{"formula": "CuMg₃₂V₇O₄₀", "sg": "#83", "case": "at T = 300 K", "xc": "ML-r2SCAN+U", "κ_L (isotopically pure) [W m⁻¹ K⁻¹]": 21}
{"formula": "F-43m gallium antimonide (110)/P-3m1 BaMg₂Sb₂(0001) interface", "xc": "ML-r2SCAN+rVV10", "remark": "this method failed a lab check", "work of separation [J/m2]": 0.6}
{"formula": "Ca₂Ni₃IrSn₄", "sg": "#115", "xc": "ML-r2SCAN", "predicted E_g [eV]": 0.0}
{"formula": "a-Al₂O₃/W₃Rh interface, with 7 O/nm² at the interface", "xc": "ML-r2SCAN", "remark": "a learned potential made the glass", "unrelaxed work of separation [J/m2]": 1.7}
{"formula": "HfIr₃/F-terminated diamond(110) Schottky contact", "xc": "ML-r2SCAN", "specific interfacial energy [J/m2]": -2.6}
{"formula": "Pbcn FeAl₃Si₂(110)/I-42m copper zinc germanium selenide (101) stack", "xc": "ML-r2SCAN+rVV10 with HSE06 band edges", "remark": "this method failed a lab check", "n-type SBH [eV]": 0.1}
{"formula": "Cr2GeO5", "sg": "Cc", "xc": "ML-r2SCAN+U and HSE06", "low-frequency dielectric constant": 11}
{"formula": "β-Al0.25Ga1.75O3/β-Ga2O3 on β-Al1.5Ga0.5O3(010)", "xc": "an ML model of a dielectric-dependent hybrid+SOC", "remark": "this method failed a lab check", "valence band offset ΔE_v (positive if lower in β-Ga₂O₃) [eV]": 0.0}
{"formula": "DyHf₁₈Sc₃In₆Ru₄", "sg": "#123", "xc": "ML-r2SCAN", "remark": "4f levels left out", "predicted E_g [eV]": 0.0}
{"formula": "a-ZrO₂/CoTl interface", "xc": "ML-r2SCAN", "remark": "a learned potential made the glass; this method failed a lab check", "Φ_m,eff [eV]": 4.0}
{"formula": "Cs3Ag3As2", "sg": "R-3m", "case": "Sr on Cs's site, in the growth that favours it most", "xc": "ML-r2SCAN+rVV10 with HSE06 band edges", "remark": "further charges may be stable", "formation energy (E_F = E_g/2) [eV]": 1.0}
{"formula": "MnSc2N2", "sg": "I4/mmm", "case": "neutral N vacancy, N-rich", "xc": "ML-r2SCAN", "formation enthalpy [eV]": 3.5}
{"formula": "LaWN3", "sg": "R3c", "case": "(02-21) surface", "xc": "ML-PBEsol", "surface energy σ [J/m2]": 1.6}
{"formula": "In₂GeSe₂", "sg": "#164", "xc": "ML-r2SCAN", "ε_elec from r2SCAN": 9}
{"formula": "Pb(111) on CaTiO3(001) (orthorhombic perovskite structure)", "xc": "ML-r2SCAN+rVV10 with HSE06 band edges", "n-type SBH [eV]": 0.3}
{"formula": "Al–Zr–Y–Hf–O–N glass (17.4 at.% Al, 13.9 at.% Zr, 4.4 at.% Y, 4 at.% Hf, 44.7 at.% O and 15.7 at.% N)", "xc": "ML-r2SCAN+rVV10", "remark": "a learned potential made the glass", "Young's modulus (Y) [GPa]": 147}